compound & space group & method & imaginary dielectric function ε$_{2}$ (interband only) at 3 eV \\
\hline
Ag$_{4}$Mg & P3m1 & ML-r²SCAN & 2.54 \\
RhBaB$_{4}$ & Pmma & ML-r²SCAN & 10.2 \\